Surrogate-model predictions

{"formula": "Nb(111) grown on ThO2(110)", "xc": "ML-predicted r2SCAN+rVV10", "remark": "this method failed a lab check: work of separation", "W_sep [J/m2]": 1.94}
{"formula": "Fm-3m SnF3(110) on P4mm BaTiO3(210)", "xc": "ML-predicted r2SCAN+rVV10", "W_sep [J/m2]": 1.16}
{"formula": "Pa-3 PtAs2(110) on Fm-3m BaF2(110)", "xc": "ML-predicted r2SCAN+rVV10", "W_sep [J/m2]": 0.47}
{"formula": "P42/mmc PtS(112) on I4/mmm Ba4As2O(001)", "xc": "ML-predicted r2SCAN+rVV10", "W_sep [J/m2]": 1.76}